Surrogate-model predictions

Compound  Space group  Case  Theory  Result
HfZrO4  Pc  nearest-neighbour configuration of an empty Zr lattice site and Ta substituting for Zr, an ordered alloy  estimated HSE06  stabilization energy of the pair in Ta_Zr(-1) + v_Zr(-4) → Ta_Zr–v_Zr(-5) -0.22 eV
wurtzite GaN  P63mc  complex of Zn on the Ga sublattice and one Cl atom in place of a host N atom at nearest-neighbour separation  surrogate HSE06  binding energy (positive if they attract) (Cl_N(+2) + Zn_Ga(-1) → Cl_N–Zn_Ga(+1)) 1.54 eV
wurtzite AlN  -  first-neighbour pair formed by Sc at a site normally held by Al and C at a site normally held by Al  ML-estimated HSE06  binding energy (positive if they attract) (C_Al(-3) + Sc_Al(0) → C_Al–Sc_Al(-3)) 0.81 eV
α-quartz SiO2  -  interstitial Na beside a Li interstitial  ML-predicted HSE06  binding energy at E_F = the conduction band's bottom 0.17 eV
polar orthorhombic HfO2  -  nearest-neighbour configuration of substitutional Sr on the Hf site and substitutional W on the Hf site  ML-estimated HSE06  pair binding energy (Sr_Hf(-2) + W_Hf(-1) → Sr_Hf–W_Hf(-3)) -0.11 eV
4H-SiC  -  one P atom in place of a host Si atom in the first coordination shell of N at a site normally held by Si  ML-estimated HSE06  binding energy (positive if they attract) (N_Si(0) + P_Si(+1) → N_Si–P_Si(+1)) 0.3 eV
InGaZnO4  P2/m  single Mn atom replacing In and interstitial Fe side by side, an ordered alloy  ML-predicted HSE06  binding energy of the +1 complex 0.38 eV
rutile GeO2  P42/mnm  1NN complex of one Be atom in place of a host Ge atom with one Li atom in an interstitial position  ML-predicted HSE06  binding energy (positive if they attract) (Be_Ge(0) + Li_i(+1) → Be_Ge–Li_i(+1)) 0.74 eV
diamond-cubic Ge  Fd-3m  interstitial N next to interstitial O  estimated HSE06  Fermi-level-dependent binding energy at mid-gap 1.24 eV
B4 ZnO  -  Be on Zn's site next to Ta on Zn's site  estimated HSE06  binding energy evaluated at the valence band's top 0.08 eV
Si-I  -  Ag on Si's site next to Cl on Si's site  ML-predicted HSE06  binding energy when E_F lies at mid-gap 2.73 eV
CuAu-type InGaAs2  -  Be on the In sublattice paired with a single F interstitial at nearest-neighbour distance, an ordered alloy  surrogate HSE06  binding energy evaluated at the conduction band's bottom -0.25 eV
orthorhombic Si2N2O  -  Na at an interstitial site adjacent to substitutional S on the N site  ML-predicted HSE06  binding energy (positive if they attract) (S_N(-1) + Na_i(-1) → S_N–Na_i(-2)) -0.17 eV
monoclinic ZrO2  P21/c  extra Li atom between lattice sites in the first coordination shell of Zn occupying one Zr site  surrogate HSE06  binding energy (positive if they attract) (Fermi level at the conduction band's bottom) 0.98 eV
rutile SnO2  -  Ba at a site normally held by Sn directly beside the Re-on-Sn substitution  ML-predicted HSE06  pair binding energy at total charge 0 1.99 eV
c-BAs  -  nearest-neighbor pair of a Si_As substitution and an oxygen atom occupying an arsenic site  ML-HSE06  energy lowering upon pairing, O_As(+1) + Si_As(-1) → O_As–Si_As(0) 0.59 eV